# Output of a DFT surrogate for possibly hypothetical materials

an ML model of a learned potential gives Si30.5La5.8O51.6N12.1 glass a density of 3.1 g/cc.

an ML model of a learned potential predicts that Ga-Ge glass (49 at.% Ge, balance Ga) has a density of 4.8 g/cc.

an ML model of a learned potential gives Se-Sb-Si glass (23 at.% Sb and 15 at.% Si, balance Se) a density of 4.3 g/cc.

an ML model of a learned potential gives glassy 68.7SiO₂–12Sc₂O₃–8.4Al₂O₃–10.8TiO₂ (mol%) a density of 2.6 g/cc.

an ML model of a learned potential gives Te-Si-Ge glass (17 at.% Si and 16 at.% Ge, balance Te) a density of 4.7 g/cc.

an ML model of a learned potential gives Te-S-Si-Ga glass (19 at.% S, 5 at.% Si and 5 at.% Ga, balance Te) a density of 5.0 g/cc.

an ML model of a learned potential predicts that silicon yttrium strontium oxide glass (Si0.6Y0.36Sr0.04O1.78) has a density of 3.4 g/cc.

an ML model of a learned potential predicts that amorphous Si57Sc25Al18 oxynitride with 18% N has a density of 2.8 g/cc.

an ML model of a learned potential gives amorphous As21Ge28Ga17S34 a density of 4.1 g/cc.

an ML model of a learned potential gives amorphous Sb4Ge2Se94 a density of 4.2 g/cc.

an ML model of a learned potential predicts that amorphous Ti49Y32Si19 oxide has a density of 4.3 g/cc.

an ML model of a learned potential predicts that Si22.8Al8.7Y6.4O49.7N12.4 glass has a density of 3.1 g/cc.

an ML model of a learned potential predicts that amorphous As oxynitride with 23% N has a density of 3.9 g/cc.

an ML model of a learned potential gives silicon aluminum yttrium oxide glass (Si0.62Al0.27Y0.11O1.81) a density of 2.6 g/cc.

an ML model of a learned potential gives Se-Ge-Te-Si glass (33 at.% Ge, 15 at.% Te and 8 at.% Si, balance Se) a density of 4.4 g/cc.

an ML model of a learned potential gives amorphous As59Al41 oxide a density of 3.3 g/cc.